Estimated by a model fitted to DFT

## HfGe₂(010)/Co₂Si(001)
estimated r2SCAN+rVV10 results
work of separation (WoS): 3.9 J/m^2

## Pa-3 CoS2(100) on Pnma PdSi(011)
estimated r2SCAN+rVV10 results
work of separation (WoS): 1.2 J/m^2

## P63/mmc Sc2O2S(0001) on P-4m2 CdZnTe2(112) [zincblende (110)]
estimated r2SCAN+rVV10 results
work of separation (WoS): 0.3 J/m^2

## Sr₂Nb₅O₉(001)/CdBr₂(0001) [4H polytype]
estimated r2SCAN+rVV10 results
remark: this method failed a lab check: work of separation
work of separation (WoS): 0.8 J/m^2

## As(0001)/Ba₂ZnO₃(001)
estimated r2SCAN+rVV10 results
remark: this method failed a lab check: work of separation
work of separation (WoS): 0.6 J/m^2

## PtAl(100)/TiAlN₂(001) [rock salt (100)]
estimated r2SCAN+rVV10 results
work of separation (WoS): 2.2 J/m^2

## Rh(111)/t-ZrO₂(001)
estimated r2SCAN+rVV10 results
remark: this method failed a lab check: work of separation
work of separation (WoS): 1.4 J/m^2

## RuSb₂(110)/Ba₂ZnN₂(001)
estimated r2SCAN+rVV10 results
work of separation (WoS): 0.9 J/m^2

## P4/mmm CoPt(100) on P-43m Cu3VS4(110)
estimated r2SCAN+rVV10 results
remark: this method failed a lab check: work of separation
work of separation (WoS): 2.1 J/m^2

## NbRh₃(111)/V₃B₂(100)
estimated r2SCAN+rVV10 results
work of separation (WoS): 5.1 J/m^2

## Ag₂F(101̄0)/SrTe(100)
estimated r2SCAN+rVV10 results
remark: this method failed a lab check: work of separation
work of separation (WoS): 1.2 J/m^2

## CoGe(001)/SrHg(111)
estimated r2SCAN+rVV10 results
work of separation (WoS): 2.2 J/m^2